Approximate values: calculated results with some random noise added.

The predicted unrelaxed work of separation for RuSb on amorphous ZrO2 (remark: a learned potential made the glass), using approximate DFT (r2SCAN), is about 0.0 J/m².
Property: binding energy (positive if they attract) (Ga_Al(0) + Zr_Al(-1) → Ga_Al–Zr_Al(-1)); system: the Zr_Al-Ga_Al associate in alpha-Al2O3; approximate PBE0 value: 1.2 eV.
Estimated migration barrier (in all three dimensions) for Ca migration by the interstitial mechanism in BN (F-43m, zinc-blende, charge +2) (remark: In r2SCAN a form with the displaced host atom further from the guest, or the host further rearranged, lies up to 0.3 eV below the lowest compact form) (approximate DFT (r2SCAN)): 2.31 eV.
As for the V_Si-V_N associate in sinoite (Si2N2O) (remark: v_N–v_Si can rearrange into a lower defect; v_N can rearrange into a lower defect; a lower state of v_Si(+1) may be missing; v_Si can rearrange into a lower defect), the binding energy (positive if they attract) (v_N(+1) + v_Si(+1) → v_N–v_Si(+2)) with approximate DFT (r2SCAN) comes out at about 2.15 eV.
For the segregation energy (from the interior of In0.5Ga0.5P) for substitutional Be on the Al, Ga or In site at the In0.5Al0.5P/In0.5Ga0.5P(001) heterointerface (0.78 x 10^14 cm^-2), the approximate DFT (r2SCAN) value is about 0.1 eV.
Here the migration barrier (along [0 0 1]) for Sn migration by the interstitial mechanism in HfO2 (Pca21, polar orthorhombic, charge +4) (remark: r2SCAN's barrier changed by +0.41 eV from the smaller supercell to the larger, so it may not be converged in the cell's size) is given by approximate hybrid DFT (HSE06) as about 2.00 eV.
For Ga migration by the vacancy mechanism in Cu (Fm-3m, fcc, on Cu's site, paired with a vacancy of Cu), the approximate DFT (r2SCAN) vacancy formation energy is about 1.18 eV.
The predicted solute-vacancy binding energy (positive if they attract) for vacancy-mediated vanadium diffusion on the Ti sublattice in hcp Ti (#194) (remark: The search reached its limit of time before it had tried every likely hop, so a lower path is likelier than usual), using approximate DFT (r2SCAN), is 0.1 eV.
In the approximate r2SCAN (VASP, relaxed, cutoff ev: 500) description of an atom of carbon neighbouring 1 Ti in a cavity of the amorphous Ti0.50Si0.50 overlayer contacting the Si substrate (site 2 of sample 4), the shift of the electron barrier is 0.13 eV.
In the approximate DFT (r2SCAN) description of the O_i-V_Ge associate in zinc-blende Si0.5Ge0.5 (#216, alloy in an ordered configuration) (remark: the host may rearrange around v_Ge–O_i(-1); v_Ge–O_i can rearrange into a lower defect), the transition level above valence band (0/-1) is 0.66 eV.
Next is a film of Pt3Si(10-1) [C2/m] on Co2FeAl(110) [Fm-3m], where approximate r2SCAN+rVV10 puts the work of separation at about 3.79 J/m².
The approximate DFT (r2SCAN) number for the partition energy (inside Al0.25Ga0.75As less inside GaAs) of Mn incorporated on Al or Ga sites at the Al0.25Ga0.75As/GaAs(001) heterojunction interface (1.56 x 10^14 cm^-2) is about 0.05 eV.
Using approximate r2SCAN+rVV10, we find that the work of separation for the Cu(111)–rock salt-type TiN(001) interface is about 2.2 J/m².
Density functional theory with approximate r2SCAN+rVV10 puts the unrelaxed work of separation for an In(101) contact to 1L BiOI at about 0.76 J/m².
If you need the binding energy (positive if they attract) (between neutral defects) for the Na_i-Au_Si associate in diamond cubic Si (#227), approximate hybrid DFT (HSE06) gives 0.95 eV.
